These calculated values have been blurred a little, so none is exact.

At the approximate DFT (r2SCAN) level, the top of the highest hop in which the guest moves for Cl migration by the vacancy mechanism in GeO2 (P42/mnm, rutile, on O's site, paired with a vacancy of O, charge +3) (remark: The guest and the vacancy have formal charges of one sign, so they may repel, and be kept together only by the definition) is about 0.5 eV.
Approximate hybrid DFT (HSE06) predicts the metastable transition level below conduction band (-3/-4) for Ca on Hf's site next to Sr on Hf's site in monoclinic HfO2 (P21/c) to be about 3.8 eV.
At the approximate DFT (r2SCAN) level, the transition level above valence band (0/-1) for aluminum substituting for silicon complexed with an oxygen vacancy defect in zircon-type O4SiZr is about 3.3 eV.
Applied to chlorine substituting for selenium complexed with molybdenum substituting for tungsten in 2H-Se2W, approximate hybrid DFT (HSE06) gives the binding energy (positive if they attract) (between neutral defects) as about 0.33 eV.
